Estimates, from a fitted model

compound | ML-estimated shear modulus [GPa]
GeBMo: 150
Sc2H2C: 72
Sc0.946Fe3.934Al1.6Sb6.4: 57
NbTiMn: 58
P21/c Na0.98Ag0.02MnF4: 20
Al0.8Co6.31Pd0.01W0.88: 100